Estimated by a model fitted to DFT

Within ML-HSE06 hybrid DFT, N migration by the interstitial mechanism in SiC [P63mc] (4H, charge -2) is found to have a migration barrier of 2.29 eV.
Migration of the Te(O)–V(O) pair in bixbyite Y₂O₃ (q=0) was studied in estimated HSE06 hybrid DFT, where its migration barrier equals 3.27 eV.
Mo migration by the interstitial mechanism in ZnSe [F-43m] (zinc-blende, charge +1) was studied in ML-HSE06 hybrid DFT, where its migration barrier equals 0.95 eV.
Ta migration by the interstitial mechanism in GaP [F-43m] (zinc-blende, charge +1) was studied in ML-predicted r2SCAN meta-GGA, where its migration barrier equals 1.61 eV.
Zn migration by the interstitial mechanism in ZrO2 [P21/c] (monoclinic, charge +2) was studied in estimated r2SCAN meta-GGA, where its migration barrier equals 2.15 eV.
Gallium hopping between interstitial positions in orthorhombic YF₃ (q=+1) was studied in surrogate r2SCAN meta-GGA, where its migration barrier equals 0.93 eV.
Within ML-predicted r2SCAN meta-GGA, migration of the Hf(Ca)–V(Ca) pair in fluorite-type CaF₂ (q=0) is found to have a migration barrier of 2.87 eV.
Within estimated r2SCAN meta-GGA, vanadium hopping between interstitial positions in rhombohedral AlLaO₃ (q=+1) is found to have a migration barrier of 1.61 eV.
Migration of the O(Ni)–V(Ni) pair in orthorhombic NiSi was studied in estimated r2SCAN meta-GGA, where its migration barrier equals 1.89 eV.
Within ML-r2SCAN meta-GGA, Bi migration by the interstitial mechanism in WS2 [P63/mmc] (bulk 2H, charge +1) is found to have a migration barrier of 1.27 eV.
Within estimated r2SCAN meta-GGA, nitrogen hopping between interstitial positions in InP (q=+2) is found to have a migration barrier of 1.54 eV.
Within ML-estimated r2SCAN meta-GGA, sulfur hopping between interstitial positions in bulk 2H-WSe₂ (q=+2) is found to have a migration barrier of 1.17 eV.
Within estimated r2SCAN meta-GGA, Ti migration by the interstitial mechanism in CdTe [F-43m] (zinc-blende, charge +4) is found to have a migration barrier of 1.36 eV.
Molybdenum hopping between interstitial positions in wurtzite BeO (q=+2) was studied in ML-estimated r2SCAN meta-GGA, where its migration barrier equals 2.01 eV.
Migration of the Br(Ti)–V(Ti) pair in TiN was studied in ML-predicted r2SCAN meta-GGA, where its migration barrier equals 3.53 eV.
Helium hopping between interstitial positions in Pt was studied in ML-estimated r2SCAN meta-GGA, where its migration barrier equals 0.48 eV.
Co migration by the interstitial mechanism in HfSiO4 [I41/amd] (zircon-type, charge +2) was studied in ML-predicted r2SCAN meta-GGA, where its migration barrier equals 0.61 eV.
Migration of the Br(N)–V(N) pair in GaN (q=+3) was studied in ML-predicted r2SCAN meta-GGA, where its migration barrier equals 3.93 eV.
Within ML-estimated r2SCAN meta-GGA, oxygen hopping between interstitial positions in diamond-cubic C (q=-2) is found to have a migration barrier of 4.19 eV.
Within ML-r2SCAN meta-GGA, Ta migration by the interstitial mechanism in ZnTe [F-43m] (zinc-blende, charge 0) is found to have a migration barrier of 1.35 eV.
Within ML-r2SCAN meta-GGA, migration of the As(O)–V(O) pair in MgO (q=-1) is found to have a migration barrier of 4.79 eV.
Within ML-HSE06 hybrid DFT, La migration by the interstitial mechanism in BN [P63/mmc] (hexagonal, charge +1) is found to have a migration barrier of 0.41 eV.
Within ML-predicted HSE06 hybrid DFT, migration of the Be(Hf)–V(Hf) pair in polar orthorhombic HfO₂ (q=-6) is found to have a migration barrier of 1.96 eV.
Niobium hopping between interstitial positions in bixbyite In₂O₃ (q=+5) was studied in surrogate HSE06 hybrid DFT, where its migration barrier equals 1.54 eV.